{"compound": "AgSi3As2", "space_group": "P1, No. 1", "method": "ML-r2SCAN meta-GGA", "size of hydrostatic d [pC/N]": 1.59}
{"compound": "SnRh2As", "space_group": "P21/m, No. 11", "method": "ML-r2SCAN meta-GGA", "plasmonic quality −ε1/ε2 at 633 nm": 0.00}